Interstitial H in BeWN2 [P63mc] was studied in an ML model of the study of a defect (r²SCAN, against HSE06's band edges) (remark: further charges may be stable), where its defect formation energy (DFE) with EF at the center of the band gap, under defect-favoring growth conditions equals 3.1 eV.
Within ML-r²SCAN+rVV10, CsF(110) deposited on ScAlO3(001), coincidence cell 2 (remark: this method failed a lab check) is found to have a W_sep of 0.9 J m-2.
Within ML-r²SCAN, NiAl2Se4 [P4122] (at 300 K) is found to have an isotopically pure lattice thermal conductivity of 9 W/m-K.
Within ML-G0W0 with spin-orbit coupling, Ba21Ca3W8N32 [I-42m, tetragonal] is found to have an estimated band gap Eg of 2.9 eV.
Tl dissolved in Au at 900 K was studied in ML-r²SCAN, where its ΔG_seg at grain boundaries equals -0.4 eV.
Within ML-r²SCAN with HSE06's shift, Hf–Si–O–N glass (31.5 at.% Hf, 6.9 at.% Si, 30.8 at.% O and 30.8 at.% N) (remark: a learned potential made the glass; this method failed a lab check) is found to have an estimated optical band gap (Tauc) of 3.4 eV.
Within ML-r²SCAN, YCuGa2Al [I-4m2, tetragonal] is found to have an E_f of -0.6 eV/atom.
Within ML-r²SCAN+rVV10 with HSE06 band edges, 1L SnSe2/Ta(110) (remark: this method failed a lab check) is found to have a Schottky barrier height for electrons of 0.6 eV.
Within ML-r²SCAN+rVV10, Cu2MgSiS4(010) deposited on ZnTe(110) (remark: this method failed a lab check) is found to have a W_sep of 0.3 J m-2.
Within ML-r²SCAN, copper antimony ditelluride (CuSbTe2) [P3m1, trigonal] is found to have a hole effective mass mp* of 0.4 mₑ.
tetragonal HfO2(001) deposited on NiFe2O4(011) [spinel (111)] was studied in ML-r²SCAN+rVV10 (remark: this method failed a lab check), where its W_sep equals 1.7 J m-2.
CsAl2P2Ir2Pt2 [P4mm, tetragonal] was studied in ML-r²SCAN, where its E_f equals -0.8 eV/atom.
Within ML-r²SCAN, amorphous SiO2/HfO2 with an oxide layer of 50% Ba and 50% Ti (remark: a learned potential made the glass; this method failed a lab check; the HfO2 is largely crystalline) is found to have a threshold voltage shift of -0.78 V.
Within ML-r²SCAN+rVV10 with HSE06 band edges, a KZnF3(100)/Cu2MgSiS4(110) junction is found to have a VBM of the film relative to the substrate of -3.1 eV.
Within ML-r²SCAN, CaPdSc2 [Cmcm, orthorhombic] is found to have an incompressibility of 50 GPa.
Co9Sn [P-1, triclinic] was studied in ML-r²SCAN, where its E_f equals 0.1 eV/atom.
Within ML-r²SCAN, BaLaSi5O2N7 [P1, triclinic] is found to have a static εr of 14.
The (0001) surface of NiMoO4 [R-3] was studied in ML-r²SCAN+U+rVV10, where its ionization potential (IP) equals 8.7 eV.
amorphous Fe93Y7 oxide was studied in ML-r²SCAN+rVV10 (remark: a learned potential made the glass), where its modulus of elasticity equals 105 GPa.
Within ML-r²SCAN with HSE06's shift, Si–W–O–N glass (28.5 at.% Si, 8.5 at.% W, 23.9 at.% O and 39.1 at.% N) (remark: a learned potential made the glass; this method failed a lab check) is found to have an estimated optical band gap (Tauc) of 3.5 eV.
Sr2CrZrO6 [C2/m] was studied in ML-r²SCAN, where its estimated band gap Eg equals 0.2 eV.
Na3AlTe3 [C2/m] (temperature: 300) was studied in ML-r²SCAN+rVV10, where its average lattice thermal conductivity κL at 300 K without isotope scattering (Boltzmann transport equation, r2SCAN) equals 0.5 W/m-K.
Within ML-HSE06, the (211) surface of Ba8Sb4H2O [I4/mmm] (from the bulk band edges) is found to have an ionization potential (IP) of 2.7 eV.
GaTi4N3 [P63/mmc] was studied in ML-r²SCAN, quasi-harmonic to first order, where its r2SCAN-calculated average linear thermal expansivity at T = 300 K equals 7 ppm/K.